Estimated by a model fitted to DFT

- Im-3m Ra(110) on Pmc21 AlGaN2(100) [wurtzite (11-20)]: surrogate r²SCAN+rVV10 (remark: this method failed a lab check: work of separation) ideal work of separation 1.34 J/m²
- V(110)/TiAl-terminated Ti3AlN(001) stack: surrogate r²SCAN+rVV10 (remark: this method has passed no lab check, and failed one on pairs that react) ideal work of separation 3.72 J/m²
- orthorhombic NiGe(011)/fcc Al(111) stack: surrogate r²SCAN+rVV10 ideal work of separation 1.91 J/m²
- NiAl(110)/B-terminated TiB2(0001) stack: surrogate r²SCAN+rVV10 (remark: this method has passed no lab check, and failed one on pairs that react) ideal work of separation 3.89 J/m²
- hexagonal Mg(10-11)/trigonal CuScS2(11-20) stack: surrogate r²SCAN+rVV10 (remark: this method failed a lab check: work of separation) ideal work of separation 1.06 J/m²
- cubic Mo3Si(111)/rhombohedral BaSiF6(11-20) stack: surrogate r²SCAN+rVV10 (remark: this method failed a lab check: work of separation) ideal work of separation 0.55 J/m²
- Pnma IrSi(010) on P42/mnm GeO2(110): surrogate r²SCAN+rVV10 (remark: this method failed a lab check: work of separation) ideal work of separation 2.53 J/m²
- α-Pt2Si(112)/tetragonal TaO2(110) stack: surrogate r²SCAN+rVV10 ideal work of separation 1.48 J/m²
- orthorhombic PdGe(011)/L12 NbIr3(100) stack: surrogate r²SCAN+rVV10 ideal work of separation 3.55 J/m²
- cubic LuMg(100)/tetragonal CoPt(101) stack: surrogate r²SCAN+rVV10 ideal work of separation 4.01 J/m²
- orthorhombic Ti6Ge5(010)/tetragonal NbAs(103) stack: surrogate r²SCAN+rVV10 ideal work of separation 2.57 J/m²
- α-Mg3Sb2(0001)/orthorhombic Ag3AsS4(010) stack: surrogate r²SCAN+rVV10 ideal work of separation 1.11 J/m²